Estimated by a model fitted to DFT

According to ML-HSE06, a F atom occupying an O site beside Ca in place of one Hf atom in HfO2 (Pca21) has a neutral complex dissociation energy of 4.99 eV.
At the ML-HSE06 level, the Ag_Zn-Si_In pair in InGaZnO4 (P2/m) (an ordered alloy) shows a binding energy when E_F lies at the conduction band's bottom of 0.56 eV.
At the surrogate HSE06 level, the 1NN complex of Fe at a site normally held by Ga with a single Na atom replacing Ga in hexagonal GaN shows a binding energy (positive if they attract) (Fe_Ga(0) + Na_Ga(+1) → Fe_Ga–Na_Ga(+1)) of 0.46 eV.
According to estimated HSE06, a complex of lanthanum replacing a germanium atom and interstitial hydrogen in zinc-blende SiGe (an ordered alloy) has an association energy for La_Ge(+1) + H_i(+1) → La_Ge–H_i(+2) of 0.61 eV.
According to estimated HSE06, zinc at a silicon site paired with a Li_i interstitial in low quartz (SiO2) has a binding energy (attraction positive) for Zn_Si(-1) + Li_i(+1) → Zn_Si–Li_i(0) of 1.72 eV.
At the ML-estimated HSE06 level, Mg on Zn's site next to Y on Zn's site in zinc-blende ZnTe shows a binding energy of the pair in charge state +1 of 0.07 eV.
At the ML-predicted HSE06 level, the nearest-neighbour configuration of C at an interstitial site and Sb occupying one C site in C (Fd-3m) shows a binding energy with pair and constituents neutral of 4.89 eV.
At the ML-HSE06 level, substitutional lithium on the gallium sublattice next to a magnesium atom occupying a gallium site in zinc-blende GaSb shows a binding energy of the complex formed via Li_Ga(-2) + Mg_Ga(-1) + 2 h⁺ → Li_Ga–Mg_Ga(-1) of -0.05 eV.